Estimated by a model fitted to DFT

- cubic ScPd3(100)/trigonal SrMg2Sb2(0001) interface: ML-estimated r2SCAN+rVV10 (remark: this method failed a lab check: work of separation) work of separation 1.97 J/m²